Learned estimates of DFT results for known or invented materials.

GaRh3O6 (P2/m) / ML-r2SCAN / E_f: -1.14 eV/atom